Approximate values from a learned model for materials that may not exist (not calculations).

We ran ML-r2SCAN+rVV10 with HSE06 band edges on Pd4Se (100)/Ta3N5 (001) (remark: this method failed a lab check) and found that its Schottky barrier to the conduction band is 0.9 eV.
We ran ML-r2SCAN+rVV10 with HSE06 band edges on Fm-3m TiN(100) on P21/m In6S7(101) (remark: this method failed a lab check) and found that its Schottky barrier to the conduction band is 0.0 eV.
We ran ML-r2SCAN+rVV10 with HSE06 band edges on VIr3 (111)/SrMg2Bi2 (0001) (remark: this method failed a lab check) and found that its Schottky barrier to the conduction band is 0.3 eV.
We ran ML-r2SCAN+rVV10 with HSE06 band edges on Hf5Ge3 (10-10)/Mg2NF (101) (remark: this method failed a lab check) and found that its Schottky barrier to the conduction band is 1.0 eV.
We ran ML-r2SCAN+rVV10 with HSE06 band edges on TaB2 (10-12)/tetragonal ZrO2 (001) (remark: this method failed a lab check) and found that its Schottky barrier to the conduction band is 1.2 eV.
When Ag3Sn (100)/Sr3V2O8 (01-12) is calculated with ML-r2SCAN+rVV10 with HSE06 band edges (remark: this method failed a lab check), the Schottky barrier to the conduction band is 1.3 eV.
When Ag (110)/rhombohedral InSe (0001) is calculated with ML-r2SCAN+rVV10 with HSE06 band edges (remark: this method failed a lab check), the Schottky barrier to the conduction band is -0.3 eV.
When CoAl (110)/CsCl (110) is calculated with ML-r2SCAN+rVV10 with HSE06 band edges (remark: this method failed a lab check), the Schottky barrier to the conduction band is 2.8 eV.
When Ti2AlC (0001)/ZnSe (110) is calculated with ML-r2SCAN+rVV10 with HSE06 band edges (remark: this method failed a lab check), the Schottky barrier to the conduction band is 0.2 eV.
When NbGe2 (0001)/AgGaTe2 (110) is calculated with ML-r2SCAN+rVV10 with HSE06 band edges (remark: this method failed a lab check), the Schottky barrier to the conduction band is 0.5 eV.
When Nb5Ge3 (110)/ferroelectric orthorhombic HfO2 (110), fit 2 is calculated with ML-r2SCAN+rVV10 with HSE06 band edges (remark: this method failed a lab check), the Schottky barrier to the conduction band is 1.8 eV.
When Fm-3m Pt(111) on P-4m2 Si3Ge(112) [diamond structure (110)] is calculated with ML-r2SCAN+rVV10 with HSE06 band edges (remark: this method failed a lab check), the Schottky barrier to the conduction band is 0.5 eV.